A machine-learned model estimated all of the following values to approximate the stated functional; they are not calculations or measurements. Some random noise has been added.

As for a complex of Al substituting for Si and a Zr monovacancy in zircon (ZrSiO<sub>4</sub>), the pairing energy (neutral defects, energy released on pairing) with surrogate hybrid DFT (HSE06) comes out at 0.7 eV.
Going by surrogate hybrid DFT (HSE06), the binding energy (positive if they attract) (between neutral defects) for a pair made of arsenic at the oxygen position and a vanadium interstitial in quartz (SiO2) (P3221) should be about 4.8 eV.
For Cd on Y's site next to Se on O's site in cubic Y2O3 (Ia-3), the pairing energy for neutral pair from neutral constituents (energy released on pairing) expected from surrogate hybrid DFT (HSE06) is about 1.3 eV.
Next is the Va<sub>Cu</sub>–W<sub>Cu</sub> pair in cuprous oxide (Pn-3m, no. 224), where surrogate hybrid DFT (HSE06) puts the binding energy (positive if they attract) (between neutral defects) at about 2.4 eV.
